Estimates for ideal, clean interfaces

{"compound": "Im-3m Mo(110) on P21/c Ca3WO6(010)", "method": "ML-predicted r2SCAN+rVV10", "remark": "this method failed a lab check: work of separation", "work of separation [J/m^2]": 2.17}
{"compound": "Pm-3m NdB6(111) on P6222 TaGe2(0001)", "method": "ML-predicted r2SCAN+rVV10", "work of separation [J/m^2]": 2.29}
{"compound": "cubic Ag(111)/cubic Mg2Sn(111) junction", "method": "ML-predicted r2SCAN+rVV10", "remark": "this method failed a lab check: work of separation", "work of separation [J/m^2]": 1.27}
{"compound": "cubic Ba3SnO(111)/orthorhombic GeSe(100) junction", "method": "ML-predicted r2SCAN+rVV10", "remark": "this method failed a lab check: work of separation", "work of separation [J/m^2]": 1.21}
{"compound": "hexagonal Cd(0001)/cubic YB6(111) junction", "method": "ML-predicted r2SCAN+rVV10", "work of separation [J/m^2]": 0.92}
{"compound": "cubic SrPd2(111)/cubic MgO(100) junction", "method": "ML-predicted r2SCAN+rVV10", "remark": "this method failed a lab check: work of separation", "work of separation [J/m^2]": 0.68}
{"compound": "Ca(001) on TiAl-ended Ti3AlC(001) (antiperovskite structure)", "method": "ML-predicted r2SCAN+rVV10", "remark": "this method has passed no lab check, and failed one on pairs that react", "work of separation [J/m^2]": 1.47}
{"compound": "P6/mmm BaAg5(10-10) on P6/mmm MgB2(10-11)", "method": "ML-predicted r2SCAN+rVV10", "work of separation [J/m^2]": 1.56}
{"compound": "R-3m LiCoO2(0001) on P63/mmc BN(0001)", "method": "ML-predicted r2SCAN+rVV10", "work of separation [J/m^2]": 0.32}
{"compound": "P63/mmc PdTe(10-10) on I4/mmm Sm2O2Te(103)", "method": "ML-predicted r2SCAN+rVV10", "remark": "this method failed a lab check: work of separation", "work of separation [J/m^2]": 0.57}
{"compound": "orthorhombic W2C(101)/cubic Ir(110) junction", "method": "ML-predicted r2SCAN+rVV10", "work of separation [J/m^2]": 5.79}
{"compound": "P6422 TaSi2(10-11) on Pnnm InS(010)", "method": "ML-predicted r2SCAN+rVV10", "remark": "this method failed a lab check: work of separation", "work of separation [J/m^2]": 1.72}
{"compound": "cubic Pd(110)/tetragonal BaTe3(100) junction", "method": "ML-predicted r2SCAN+rVV10", "remark": "this method failed a lab check: work of separation", "work of separation [J/m^2]": 2.54}
{"compound": "tetragonal TiAl(110)/hexagonal PtSn(10-11) junction", "method": "ML-predicted r2SCAN+rVV10", "work of separation [J/m^2]": 3.08}
{"compound": "cubic HoS(100)/orthorhombic Sr3P4(100) junction", "method": "ML-predicted r2SCAN+rVV10", "remark": "this method failed a lab check: work of separation", "work of separation [J/m^2]": 0.92}
{"compound": "Pt(001) in contact with γ-LiAlO2-type LiAlO2(100)", "method": "ML-predicted r2SCAN+rVV10", "remark": "this method failed a lab check: a work of adhesion's change between two substrates", "work of separation [J/m^2]": 0.69}
{"compound": "cubic MgCu2(100)/rhombohedral Cr2O3(10-11) junction", "method": "ML-predicted r2SCAN+rVV10", "remark": "this method failed a lab check: work of separation", "work of separation [J/m^2]": 2.84}
{"compound": "cubic Fe(110)/cubic TiPtGe(110) junction", "method": "ML-predicted r2SCAN+rVV10", "remark": "this method failed a lab check: work of separation", "work of separation [J/m^2]": 4.17}
{"compound": "Ir(001) in contact with Ta-terminated CuAl2-type Ta2B(001)", "method": "ML-predicted r2SCAN+rVV10", "remark": "this method has passed no lab check, and failed one on pairs that react", "work of separation [J/m^2]": 6.57}
{"compound": "orthorhombic CoB(110)/cubic Si(100) junction", "method": "ML-predicted r2SCAN+rVV10", "remark": "this method failed a lab check: work of separation", "work of separation [J/m^2]": 3.69}
{"compound": "cubic Co2MnGa(110)/cubic C(110) junction", "method": "ML-predicted r2SCAN+rVV10", "remark": "this method failed a lab check: work of separation", "work of separation [J/m^2]": 4.41}
{"compound": "Pm-3m LaZn(110) on F-43m ZnTe(110)", "method": "ML-predicted r2SCAN+rVV10", "remark": "this method failed a lab check: work of separation", "work of separation [J/m^2]": 1.34}
{"compound": "orthorhombic Cr3C(010)/cubic V(110) junction", "method": "ML-predicted r2SCAN+rVV10", "work of separation [J/m^2]": 5.78}
{"compound": "tetragonal Y2BiO2(001)/SiO2(001) [P4_32_12] junction", "method": "ML-predicted r2SCAN+rVV10", "remark": "this method failed a lab check: work of separation", "work of separation [J/m^2]": 3.61}